# Values estimated by a neural network for known or invented materials

With ML-r2SCAN+rVV10 with HSE06 band edges, we obtain for an YbSi2 (10-11) [P6/mmm]/Te2SO7 (010) [Pmn21] Schottky contact (remark: this method failed a lab check) an n-type Schottky barrier of 0.96 eV.
Calculations on the Si1−xGex (x = 0.1875)–GaP heterointerface, coherently strained to (110)-oriented GaAs with ML-HSE06 + spin-orbit coupling (remark: this method failed a lab check) yield an E_c(second layer) - E_c(first layer) of 0.42 eV.
With ML-r²SCAN, we obtain for Th7PdO12 (P42/nmc, no. 137) a bulk modulus K of 164 GPa.
With ML-HSE, we obtain for a Tm atom occupying a Cd lattice site (TmCd) in ordered Mg0.5Cd0.5O (Cm, no. 8) (remark: further charges may be stable; 4f levels left out) a donor level (0/+) above E_v of 2.36 eV.
With ML-r2SCAN with HSE06 band edges, we obtain for N on O's site in BaC2O4 (Pmna) (remark: further charges may be stable) an acceptor level (-/0) above E_v of 3.00 eV.
With ML-r2SCAN with HSE06 band edges, we obtain for a vacant Ge site (VGe) in Pb2HfGeO6 (I4mm, no. 107) (in the growth that favours it most) (remark: further charges may be stable) a formation energy (E_F = E_g/2) of 1.54 eV.
With ML-r2SCAN with HSE06 band edges, we obtain for antisite S on the Zn sublattice (SZn) in ordered Zn0.8Hg0.2S (I-4m2, no. 119) (in the growth that favours it most) (remark: further charges may be stable) a formation energy (E_F = E_g/2) of 2.03 eV.
With ML-r2SCAN, quasi-harmonic to first order, we obtain for NiMg3 (Pnma, no. 62) an α_V/3 at 300 K (r2SCAN) of 17.0 ppm/°C.